Approximate values from a learned model for possibly hypothetical materials.

tetragonal ordered In0.5Ga0.5Sb in P-4m2
functional: ML-HSEsol
estimated VBM–CBM gap: 0.37 eV

BaCd2Au6O12 in P-4
functional: ML-QSGW
estimated VBM–CBM gap: 3.88 eV

HfRh2 in Pnma
functional: ML-HSE06
estimated VBM–CBM gap: 0.00 eV

tetragonal MgCd2TeO6 in P4mm
functional: ML-HSE06
estimated VBM–CBM gap: 2.59 eV

monoclinic TbCl2F in C2/c
functional: ML-HSE06
remark: 4f levels left out
estimated VBM–CBM gap: 6.23 eV

orthorhombic Sr3Cu12Sn16VO48 in Fmm2
functional: ML-HSE06
estimated VBM–CBM gap: 1.60 eV

tetragonal CsNa2NbS4 in I-42m
functional: ML-HSE06
estimated VBM–CBM gap: 3.18 eV

monoclinic C11H14BrNO3 in P21
functional: ML-GW (G₀W₀@r²SCAN)
estimated VBM–CBM gap: 6.36 eV

monoclinic Y5Bi15Cl4O28 in C2/m
functional: ML-HSE06
estimated VBM–CBM gap: 2.88 eV

rhombohedral K3Ag2Cl7 in R-3m
functional: ML-HSE06
estimated VBM–CBM gap: 0.00 eV

trigonal InGeSiTe in P-3m1
functional: ML-DD-r²SCANH with spin-orbit coupling
estimated VBM–CBM gap: 0.67 eV

orthorhombic Zn2Cd4SnGe2I18 in Fdd2
functional: ML-HSE06
estimated VBM–CBM gap: 2.78 eV

BaZn3O4 in I-42m
functional: ML-G0W0 with spin-orbit coupling
estimated VBM–CBM gap: 3.00 eV

monoclinic Ba3MgTe2S3 in P21
functional: ML-HSE06
estimated VBM–CBM gap: 1.09 eV

triclinic Sn12Ge3Ir2Pb3Se18 in P-1
functional: ML-HSE06
estimated VBM–CBM gap: 0.91 eV

tetragonal LiIn3P2Te2 in P-4m2
functional: ML-HSE06
estimated VBM–CBM gap: 1.40 eV

cubic Cs4Li3US12 in Im-3m
functional: ML-HSE06
estimated VBM–CBM gap: 2.04 eV

monoclinic RhAsSe in P21
functional: ML-HSE06
estimated VBM–CBM gap: 1.32 eV

triclinic Rb5CrO3(BrH)(BrH2) in P1
functional: ML-HSE06
estimated VBM–CBM gap: 3.51 eV

orthorhombic Ba2CuSe3 in Imm2
functional: ML-HSE06
estimated VBM–CBM gap: 0.00 eV

orthorhombic Ba2BiSbS6 in P212121
functional: ML-HSE06+D3
estimated VBM–CBM gap: 1.82 eV

cubic Ta3Rh3Sb4 in I-43d
functional: ML-GW (G₀W₀@HSE06)
estimated VBM–CBM gap: 0.79 eV

triclinic K4PdP14 in P1
functional: ML-HSE06
estimated VBM–CBM gap: 1.88 eV

Ga3AsSe3 in Cm
functional: ML-HSE06
estimated VBM–CBM gap: 1.25 eV

Na5BrO6 in C2/m
functional: ML-HSE06
estimated VBM–CBM gap: 2.81 eV

monoclinic NaScTi2S6 in P21/m
functional: ML-DD-r²SCANH
estimated VBM–CBM gap: 1.51 eV

monoclinic NiSi3P4 in Cm
functional: ML-HSE06
estimated VBM–CBM gap: 0.57 eV

triclinic Al3Cu3Si2Ir2Se6 in P-1
functional: ML-HSE06
estimated VBM–CBM gap: 1.22 eV

trigonal Ca3Y3Si4Pt2 in P3
functional: ML-HSE06
estimated VBM–CBM gap: 0.00 eV

Zn9Y2S12 in C2/m
functional: ML-HSE06
estimated VBM–CBM gap: 2.99 eV

NaLi3Hf2N4 in Cmmm
functional: ML-HSE06
estimated VBM–CBM gap: 2.18 eV

trigonal Ac2O2Se in P-3m1
functional: ML-HSE06
estimated VBM–CBM gap: 3.47 eV